Estimates for ideal, clean interfaces

CdSnP₂(100) with a V₂B₃(010) overlayer by ML-estimated r2SCAN+rVV10 (remark: this method failed a lab check: work of separation) → work of interfacial separation 2.76 J/m2
interface between CuZn(110) and LaInO₃(100) by ML-estimated r2SCAN+rVV10 (remark: this method failed a lab check: a work of adhesion's change between two substrates) → work of separation (WoS) 1.23 J/m2
Fd-3m YNi2(110) on C2/m TaSb2(001) by ML-estimated r2SCAN+rVV10 → work of interfacial separation 3.44 J/m2
P-3m1 MgBe2N2(0001) on Pbcm CaNb2O4(010) by ML-estimated r2SCAN+rVV10 → work of interfacial separation 0.62 J/m2